ML-DFT (r2SCAN) predicts that the (10-11) surface of TiSi12As6 (R-3) has a γ$_{surf}$ of 0.60 J m⁻².
ML-hybrid DFT (HSE06) gives amorphous Ti58Ni32Y10 oxide (remark: a learned potential made the glass) a predicted energy gap including band tails of 3.90 eV.
ML-r2SCAN+rVV10 with HSE06 band edges gives the oxygen self-interstitial ($\mathrm{O_{i}}$) in triclinic Ge$_2$OSe$_2$SnTe (P1) (Δμ at the growth limit of lowest defect ΔH$_f$) (remark: further charges may be stable) a ΔH$_f$ (E$_F$ = E$_{VBM}$ + E$_g$/2) of 0.81 eV.
ML-r2SCAN+U gives triclinic Co$_2$F$_2$P$_2$S$_8$Zn (P$\bar{1}$) a compression modulus of 25.2 GPa.
ML-DFT (r2SCAN) gives tetragonal Ag$_2$IrSc$_2$VZr$_2$ (I$\bar{4}$2d) a plasma energy ħω_p of 2.26 eV.
ML-DFT (r2SCAN) predicts that tetragonal Al$_4$Au$_3$Ba$_2$Bi (P$\bar{4}$m2) has a formation energy per atom of -0.57 eV/atom.
ML-r2SCAN with HSE06's shift predicts that glassy Si–In–O (30.8 at.% Si, 3 at.% In and 66.2 at.% O) (remark: a learned potential made the glass; this method failed a lab check) has a predicted Tauc bandgap E$_g$ of 5.51 eV.
ML-r2SCAN with HSE06 band edges predicts that potassium on the barium site ($\mathrm{K_{Ba}}$) in tetragonal BaCuSF (barium copper sulfide fluoride) (P4/nmm) (Δμ at the growth limit of lowest defect ΔH$_f$) (remark: further charges may be stable) has a ΔH$_f$ (E$_F$ = E$_{VBM}$ + E$_g$/2) of -0.85 eV.
ML-r2SCAN+rVV10 predicts that glassy GeSiS (atomic ratio Ge:Si:S = 12:5:83) (remark: a learned potential made the glass) has a Young modulus of 10.7 GPa.
ML-DFT (r2SCAN) gives orthorhombic Au$_3$Mn$_2$Pd$_3$ (Immm) a formation energy per atom of -0.35 eV/atom.
ML-DFT (r2SCAN) predicts that HoCo2SiB (I4mm) has a plasma energy ħω_p of 4.50 eV.
ML-r2SCAN+rVV10 with HSE06 band edges gives a film of Co (0001) on KBr (001) a φ$_{Bn}$ of 2.26 eV.
ML-r2SCAN+rVV10 with HSE06 band edges predicts that Ta$_2$C (0001) [P$\bar{3}$m1] on MgIn$_2$S$_4$ (100) [Fd$\bar{3}$m], coincidence cell 2 (remark: this method failed a lab check) has a φ$_{Bn}$ of 0.42 eV.
ML-r2SCAN+rVV10 gives a film of Sn (100) on O-terminated PdCoO$_2$ (0001) (remark: this method failed a lab check) an interfacial work of separation of 2.32 J m⁻².
ML-HSE06+SOC gives the Al$_{0.9375}$Ga$_{0.0625}$As$_{0.5625}$P$_{0.4375}$/Ge$_{0.78125}$Si$_{0.21875}$ heterojunction grown on Ge(110) (remark: this method failed a lab check) a conduction band lineup (Si$_{0.21875}$Ge$_{0.78125}$ measured from Al$_{0.9375}$Ga$_{0.0625}$As$_{0.5625}$P$_{0.4375}$) of 0.06 eV.
ML-DFT (r2SCAN) gives the (100) surface of MgCdMn2S4 (I-4) a γ$_{surf}$ of 0.80 J m⁻².
ML-DFT (r2SCAN) gives orthorhombic C$_2$SeTi$_4$ (Cmcm) a compression modulus of 179 GPa.
an ML model of the study of adsorption in HSE06 (starting from r2SCAN's structures) gives the (112) facet of monoclinic Co$_8$La$_6$Ni$_4$P$_9$ (C2) an E$_{ads}$(S) from HSE06 of -2.27 eV.
an ML model of a learned potential gives glassy GeAsTeSe (atomic ratio Ge:As:Te:Se = 22:6:39:33) a density (d) of 4.74 g/cc.
ML-DFT (PBEsol) gives tetragonal Co$_2$NbP$_2$ (I4/mmm) a bulk resistivity at room temperature of 22.5 μΩ cm.
ML-r2SCAN with HSE06 band edges gives interstitial H in CaB4O7 (Pmn21) (in the growth that favours it most) (remark: further charges may be stable) a ΔH$_f$ (E$_F$ = E$_{VBM}$ + E$_g$/2) of 2.33 eV.
ML-r2SCAN+rVV10 gives Fm-3m RbF(100) on P4/nmm CaHBr(001) (remark: this method failed a lab check) an interfacial work of separation of 0.16 J m⁻².
ML-r2SCAN+rVV10 with HSE06 band edges gives GaS monolayer supported on Pt (110) (remark: this method failed a lab check) a φ$_{Bn}$ of 1.03 eV.
ML-DFT (r2SCAN) gives trigonal Au$_2$GaZn$_2$ (P$\bar{3}$m1) a predicted electronic band gap of 0.00 eV.